ML estimates for possibly hypothetical materials (not calculations)

compound & symmetry & method & predicted energy band gap [eV] \\
\hline
ZrTiCN & R3m & ML-HSE06 & 0.00 \\
LiInCr₂O₈ & I-4m2 & ML-HSE06 & 3.30 \\